README: all listed values are machine-learned estimates of what the stated method would give and should not be cited as calculations or measurements. Some random noise has been added.

For the Al(111)/C40-type TaSi2(11-21) interface after the addition of C impurities at 5.2e14 cm⁻² (remark: this method has passed no lab check, and failed one on pairs that react), ML-estimated r2SCAN+rVV10 gives the work of separation after relaxation as 2.1 J/m².
For TiAl(101)/HfO2(-111) (baddeleyite structure) with B at a dose of 9.9e14 cm^-2 between film and substrate (remark: not checked against measurements), we find the ML-estimated r2SCAN work of separation (relaxed, with the impurity staying on whichever surface gives the lower energy) to be 0.91 J/m².
The short answer is that the ML-estimated r2SCAN separation energy per unit area (after relaxation, impurity kept on the side that minimizes the energy) for the Al(111)/Li2O(111) (antifluorite structure) boundary decorated with 1 ML of B (remark: not checked against measurements) is 1.1 J/m².
For the relaxed interfacial work of separation for Ir(001) on anti-CdI2-type Nb2C(01-11) with H at 0.92 monolayer coverage between them (remark: not checked against measurements), the ML-estimated r2SCAN value is 2.69 J/m2.
Method: ML-estimated r2SCAN+rVV10; property: relaxed work of separation (impurity left on the energetically preferred surface); structure: the Pb(001)-on-RhSi(110) (FeSi structure) interface carrying an amount of N equivalent to 1.12 ML (remark: this method has passed no lab check, and failed one on pairs that react); value: 1.0 J/m2.
The separation energy per unit area (after relaxation, impurity kept on the side that minimizes the energy) for an interface holding O at an areal density of 4.5 nm^-2 between Re(0001) and zircon-type YVO4(100) (remark: this method failed a lab check: a work of adhesion's change between two substrates), according to ML-estimated r2SCAN+rVV10, is about 0.9 J/m².
With the ML-estimated r2SCAN+rVV10 functional, the relaxed separation work (lower of the values for leaving the impurity on the film or on the substrate) for B-type pentoxide-type Nb2O5(111) coated with Ru(0001), with a sheet density of 1.2e15 S atoms per cm² at the boundary (remark: this method failed a lab check: a work of adhesion's change between two substrates) works out to 0.5 J/m².
We consider Sb(0001) on Sr-ended SrMoO3(001) (cubic perovskite structure) with 9.6 atoms of Mn per square nanometre trapped beneath the film (remark: this method has passed no lab check, and failed one on pairs that react), for which the ML-estimated r2SCAN+rVV10 impurity-modified work of separation is about 0.8 J/m2.
Based on ML-estimated r2SCAN, the relaxed work of separation for Rh(001) on rhombohedral trifluoride-type AlF3(10-10) with 12.5 atoms of Cl per square nanometre trapped beneath the film (remark: not checked against measurements) is estimated at about 0.1 J/m².
For the Ba(110)-on-B-ended VB2(0001) (aluminium diboride structure) interface carrying H impurities at 1.3e15 cm⁻² (remark: this method has passed no lab check, and failed one on pairs that react), the ML-estimated r2SCAN+rVV10 impurity-modified work of separation is 1.4 J/m2.
Density functional theory with ML-estimated r2SCAN puts the relaxed separation work (lower of the values for leaving the impurity on the film or on the substrate) for HfO2(-111) (baddeleyite structure) coated with TiAl(101), with 2.3 atoms of Mg per square nanometre at the boundary (remark: not checked against measurements) at 0.7 J/m².
For the relaxed interfacial work of separation for a layer of Ir(111) on a substrate of Pt-ended PtCoO2(0001) (delafossite structure) with P at a coverage of 0.43 ML sandwiched between them (remark: this method has passed no lab check, and failed one on pairs that react), the ML-estimated r2SCAN+rVV10 value is 3.30 J/m2.
The table lists the ML-estimated r2SCAN relaxed adhesion energy (work per area to split the interface, minimized over which surface keeps the impurity) for monoclinic tungsten trioxide-type WO3(010) covered first with 11.7 atoms/nm² of C and then with Rh(111) (remark: not checked against measurements) as about 0.27 J/m2.
